glassy As15Sb40Se45 | ML-r2SCAN with HSE06's shift (remark: a learned potential made the glass; this method failed a lab check) | predicted optical gap E_opt from Tauc extrapolation: 0.94 eV
glassy (B2O3)0.67(Ga2O3)0.18(Al2O3)0.15 | ML-r2SCAN with HSE06's shift (remark: a learned potential made the glass; this method failed a lab check) | predicted optical gap E_opt from Tauc extrapolation: 6.06 eV
amorphous Al85Si15 oxide | ML-r2SCAN with HSE06's shift (remark: a learned potential made the glass; this method failed a lab check) | predicted optical gap E_opt from Tauc extrapolation: 5.75 eV
glassy As5Te26Se69 | ML-r2SCAN with HSE06's shift (remark: a learned potential made the glass; this method failed a lab check) | predicted optical gap E_opt from Tauc extrapolation: 0.96 eV
glassy 55P2O5·45SiO2 | ML-r2SCAN with HSE06's shift (remark: a learned potential made the glass; this method failed a lab check) | predicted optical gap E_opt from Tauc extrapolation: 7.50 eV
glassy (GeO2)0.61(TeO2)0.39 | ML-r2SCAN with HSE06's shift (remark: a learned potential made the glass; this method failed a lab check) | predicted optical gap E_opt from Tauc extrapolation: 4.04 eV
glassy 44ZrO2·32SiO2·16TiO2·8MgO | ML-r2SCAN with HSE06's shift (remark: a learned potential made the glass; this method failed a lab check) | predicted optical gap E_opt from Tauc extrapolation: 4.53 eV
glassy Si0.79B0.12Al0.05Hf0.04O0.676N0.826 | ML-r2SCAN with HSE06's shift (remark: a learned potential made the glass; this method failed a lab check) | predicted optical gap E_opt from Tauc extrapolation: 4.45 eV
glassy 35.3SrO·17.6La2O3·34SiO2·13.1Al2O3 | ML-r2SCAN with HSE06's shift (remark: a learned potential made the glass; this method failed a lab check) | predicted optical gap E_opt from Tauc extrapolation: 5.84 eV
glassy 43SnO2·30TiO2·14WO3·13SiO2 | ML-r2SCAN with HSE06's shift (remark: a learned potential made the glass; this method failed a lab check) | predicted optical gap E_opt from Tauc extrapolation: 3.91 eV
amorphous Si0.87Al0.07B0.06O0.77N0.77 | ML-r2SCAN with HSE06's shift (remark: a learned potential made the glass; this method failed a lab check) | predicted optical gap E_opt from Tauc extrapolation: 5.12 eV
amorphous Sr31Sb4Se65 | ML-r2SCAN with HSE06's shift (remark: a learned potential made the glass; this method failed a lab check) | predicted optical gap E_opt from Tauc extrapolation: 1.90 eV
glassy Ga5Sb25S70 | ML-r2SCAN with HSE06's shift (remark: a learned potential made the glass; this method failed a lab check) | predicted optical gap E_opt from Tauc extrapolation: 1.73 eV
amorphous Zr75La25 oxynitride with 50% N | ML-r2SCAN with HSE06's shift (remark: a learned potential made the glass; this method failed a lab check) | predicted optical gap E_opt from Tauc extrapolation: 2.99 eV
glassy Zr0.87Al0.13O0.247N1.125 | ML-r2SCAN with HSE06's shift (remark: a learned potential made the glass; this method failed a lab check) | predicted optical gap E_opt from Tauc extrapolation: 2.73 eV
glassy Hf0.88Sr0.12O1.321N0.373 | ML-r2SCAN with HSE06's shift (remark: a learned potential made the glass; this method failed a lab check) | predicted optical gap E_opt from Tauc extrapolation: 3.89 eV